Approximate values: calculated results with some random noise added.

In this work, the dopant energy at the interface relative to that in bulk In0.5Ga0.5P for Cd in place of Al, Ga or In at the interface of In0.5Al0.5P on In0.5Ga0.5P(001) (1.55×10¹⁴ per cm²) at the approximate HSE06 level is about 0.05 eV.
The dopant energy at the interface relative to that in bulk In0.5Ga0.5As that approximate r²SCAN assigns to Ge in place of Ga or In at the interface of In0.5Ga0.5As on InP(001) (0.72×10¹⁴ per cm²) is about 0.18 eV.
For Sb_N at the Al0.25Ga0.75N/GaN(0001) interface (sheet concentration of 2.85×10¹⁴ atoms/cm²), the dopant energy at the interface relative to that in bulk Al0.25Ga0.75N at the approximate HSE06 level of theory is about -0.37 eV.
Next is Fe replacing Al or In at the interface of In0.5Al0.5As grown on InP(001) (sheet concentration of 1.43×10¹⁴ atoms/cm²), where approximate r²SCAN puts the dopant energy at the interface relative to that in bulk InP at about -0.03 eV.
Entry for the Si/Si0.75Ge0.25(001) heterojunction with Na incorporated interstitially at the interface (sheet concentration of 0.83×10¹⁴ atoms/cm²) (remark: the alloy is an ordered stand-in): approximate r²SCAN segregation energy from bulk Si = -0.14 eV.
Turning to interstitial F at the Si0.75Ge0.25/Si(001) interface (sheet concentration of 1.69×10¹⁴ atoms/cm²) (remark: the alloy is an ordered stand-in), the approximate r²SCAN segregation energy from bulk Si amounts to about -0.08 eV.
The predicted segregation energy from bulk Si for interstitial Cu at the Si0.75Ge0.25/Si(110) interface (sheet concentration of 1.19×10¹⁴ atoms/cm²) (remark: the alloy is an ordered stand-in), using approximate r²SCAN, is 0.0 eV.
The approximate r²SCAN prediction for the dopant energy at the interface relative to that in bulk Si0.75Ge0.25 of the Si/Si0.75Ge0.25(001) heterostructure with Zn replacing an interfacial Ge or Si atom (sheet concentration of 0.83×10¹⁴ atoms/cm²) (remark: the alloy is an ordered stand-in) is 0.03 eV.
Result for substitutional Al on Ge or Si sites at the Ge/Si0.25Ge0.75(001) interface (sheet concentration of 1.59×10¹⁴ atoms/cm²) (remark: the alloy is an ordered stand-in), approximate HSE06 level, dopant energy at the interface relative to that in bulk Si0.25Ge0.75: -0.11 eV.
